YRuBi in F-43m by ML-r2SCAN+rVV10 -> volume-specific absorption cross-section σ_abs/V of a small sphere in H₂O (700–1350 nm) 7.02 μm²/μm³
SrRuZn3 in P2_1/m by ML-DFT (r2SCAN) -> volume-specific absorption cross-section σ_abs/V of a small sphere in H₂O (700–1350 nm) 5.34 μm²/μm³
NiSnTe3 in P-1 by ML-DFT (r2SCAN) -> volume-specific absorption cross-section σ_abs/V of a small sphere in H₂O (700–1350 nm) 4.94 μm²/μm³
Y2AgSe in Cmcm by ML-DFT (r2SCAN) -> volume-specific absorption cross-section σ_abs/V of a small sphere in H₂O (700–1350 nm) 7.51 μm²/μm³
Mg15Sc2Ir4PtRh2 in R-3m by ML-DFT (r2SCAN) -> volume-specific absorption cross-section σ_abs/V of a small sphere in H₂O (700–1350 nm) 5.56 μm²/μm³
Y2NiS in Amm2 by ML-DFT (r2SCAN) -> volume-specific absorption cross-section σ_abs/V of a small sphere in H₂O (700–1350 nm) 7.26 μm²/μm³
YScCSe in R3m by ML-DFT (r2SCAN) -> volume-specific absorption cross-section σ_abs/V of a small sphere in H₂O (700–1350 nm) 2.67 μm²/μm³
TiNbNi14 in P4/mmm by ML-DFT (r2SCAN) -> volume-specific absorption cross-section σ_abs/V of a small sphere in H₂O (700–1350 nm) 3.07 μm²/μm³
Hf3GaCuPt22 in P-62m by ML-DFT (r2SCAN) -> volume-specific absorption cross-section σ_abs/V of a small sphere in H₂O (700–1350 nm) 4.05 μm²/μm³
Ba4Pd3 in R-3m by ML-DFT (r2SCAN) -> volume-specific absorption cross-section σ_abs/V of a small sphere in H₂O (700–1350 nm) 8.49 μm²/μm³
Sc5MgSi4 in P4/mmm by ML-DFT (r2SCAN) -> volume-specific absorption cross-section σ_abs/V of a small sphere in H₂O (700–1350 nm) 5.08 μm²/μm³
PdZnAu in C2/m by ML-DFT (r2SCAN) -> volume-specific absorption cross-section σ_abs/V of a small sphere in H₂O (700–1350 nm) 4.26 μm²/μm³